Surrogate-model predictions

Compound; Symmetry; System; Method; Remark; Result
aluminium nitride (AlN); -; complex of Al-site Sr and Al-site Fe; estimated DFT-HSE06; shallow levels aren't counted; transition level above valence band (-1/-2) 3.98 eV
rhombohedral yttrium oxide fluoride; -; migration of the vanadium interstitial, q = 0; estimated DFT-r2SCAN; -; migration barrier 1.78 eV
cubic Y2O3; Ia-3; Ag on Y's site next to Li on Y's site; ML-DFT-HSE06; -; binding energy (positive if they attract) (Ag_Y(0) + Li_Y(0) → Ag_Y–Li_Y(0)) 1.34 eV
gallium mononitride (GaN); -; complex of a Ni interstitial and Ga-site Fe; estimated DFT-HSE06; shallow levels aren't counted; transition level above valence band (+2/+1) 0.53 eV
zinc-blende SiGe; F-43m; Sn on Si's site next to W on Ge's site, an ordered alloy; surrogate DFT-HSE06; -; binding energy (positive if they attract) (Fermi level at the valence band's top) 0.23 eV
BN; F-43m; As on B's site next to Si on B's site; estimated DFT-HSE06; shallow levels aren't counted; transition level above valence band (+1/-1) 4.88 eV
monoclinic hafnium(IV) oxide; -; complex of Hf-site Ta and Hf-site Nb; ML-predicted DFT-HSE06; -; binding energy (positive if they attract) (Nb_Hf(+1) + Ta_Hf(+1) → Nb_Hf–Ta_Hf(+2)) -0.15 eV
diamond cubic Si; Fd-3m; In on Si's site next to interstitial Mn; estimated DFT-HSE06; shallow levels aren't counted; transition level below conduction band (+1/0) 0.3 eV
4H-carborundum; -; V_Si-mediated In_Si diffusion, q = -2; ML-predicted DFT-HSE06; -; migration barrier 3.73 eV
aluminium arsenide (AlAs); -; complex of Al-site Zn and Al-site Zn; estimated DFT-HSE06; -; binding energy (positive if they attract) (Zn_Al(-1) + Zn_Al(-1) + h⁺ → Zn_Al–Zn_Al(-1)) -0.09 eV
tetragonal tin(II) oxide; -; migration of the Mg interstitial, q = +2; ML-estimated DFT-HSE06; -; migration barrier 0.64 eV
monoclinic hafnium zirconate (HfZrO₄); #7; complex of O-site P and Zr-site La, ordered alloy structure; estimated DFT-HSE06; -; binding energy (positive if they attract) (La_Zr(-1) + P_O(+3) → La_Zr–P_O(+2)) 0.92 eV
fluorite-type nickel disilicide; -; V_Si-mediated O_Si diffusion; ML-DFT-r2SCAN; -; migration barrier 1.7 eV
antiferrodistortive strontium titanium trioxide; -; complex of Ti-site W and Ti-site Cu; ML-estimated DFT-HSE06; shallow levels aren't counted; transition level above valence band (-1/-2) 3.16 eV
2H-MoS2; P63/mmc; Hf on Mo's site next to Ti on Mo's site; estimated DFT-HSE06; -; binding energy (positive if they attract) (Hf_Mo(0) + Ti_Mo(0) → Hf_Mo–Ti_Mo(0)) 0.17 eV
gallium monoarsenide (GaAs); -; complex of an O interstitial and a Ni interstitial; ML-estimated DFT-HSE06; -; binding energy (positive if they attract) (between neutral defects) 0.33 eV
anatase titanium(IV) oxide; #141; complex of Ti-site Be and Ti-site As; surrogate DFT-HSE06; -; binding energy (positive if they attract) (As_Ti(+1) + Be_Ti(-2) → As_Ti–Be_Ti(-1)) 0.44 eV
quartz (silicon(IV) oxide); #154; complex of Si-site Be and Si-site Al; ML-predicted DFT-HSE06; -; binding energy (positive if they attract) (between neutral defects) 1.42 eV
alpha-Al2O3; R-3c; W on Al's site next to Zr on Al's site; estimated DFT-HSE06; shallow levels aren't counted; transition level below conduction band (-1/-2) 0.97 eV
zinc-blende GaP; F-43m; Zr on Ga's site next to a vacancy of P; ML-DFT-HSE06; shallow levels aren't counted; transition level above valence band (+2/0) 0.65 eV
diamond-cubic carbon; -; migration of the Be interstitial, q = +2; ML-DFT-r2SCAN; -; migration barrier 1.34 eV
c-diindium trioxide; -; complex of In-site Sn and O-site S; ML-predicted DFT-HSE06; -; binding energy (positive if they attract) (S_O(+2) + Sn_In(+1) → S_O–Sn_In(+3)) -0.85 eV
GeO2; P42/mnm; B migration by the interstitial mechanism, rutile, charge +3; estimated DFT-r2SCAN; -; migration barrier 0.97 eV
ordered crystalline indium gallium zinc oxide; -; migration of the vanadium interstitial, q = +5; estimated DFT-r2SCAN; -; migration barrier 1.6 eV
rock-salt tantalum(IV) carbide; -; V_C-mediated Pt_C diffusion; ML-DFT-r2SCAN; -; migration barrier 4.18 eV
fluorite-type calcium difluoride; -; V_F-mediated Cl_F diffusion, q = -1; ML-predicted DFT-r2SCAN; -; migration barrier 2.78 eV
MgO; Fm-3m; Cu migration by the interstitial mechanism, rock-salt, charge 0; surrogate DFT-r2SCAN; -; migration barrier 0.29 eV
beta-trisilicon tetranitride; -; complex of a native Si interstitial and Si-site B; surrogate DFT-HSE06; -; binding energy (positive if they attract) (B_Si(-1) + Si_i(0) → B_Si–Si_i(-1)) 1.35 eV
zircon-type ZrSiO₄; -; complex of Zr-site Li and Si-site Al; surrogate DFT-HSE06; -; binding energy (positive if they attract) (Al_Si(-1) + Li_Zr(-3) → Al_Si–Li_Zr(-4)) -1.02 eV
rhombohedral lithium metatantalate; -; V_O-mediated Br_O diffusion, q = +1; ML-DFT-r2SCAN; -; migration barrier 3.41 eV
bixbyite scandium sesquioxide; -; complex of Sc-site Zr and Sc-site B; ML-predicted DFT-HSE06; -; binding energy (positive if they attract) (B_Sc(-2) + Zr_Sc(-1) → B_Sc–Zr_Sc(-3)) 0.45 eV
ZrN; Fm-3m; Mg migration by the vacancy mechanism, rock-salt, on Zr's site, paired with a vacancy of Zr; ML-estimated DFT-r2SCAN; -; migration barrier 3.94 eV